{"formula": "AgSeF5", "sg": "Cc, No. 9", "xc": "ML-r2SCAN meta-GGA", "m_h* [mₑ]": 11}